Pm-3m CsHgF3(110) on Fdd2 Au2O3(010) by ML-r2SCAN+rVV10 with HSE06 band edges → VBO (CsHgF₃ relative to Au₂O₃) -0.4 eV
c-BN(001)/In interface by ML-r²SCAN → specific interface energy γi 4.7 J/m2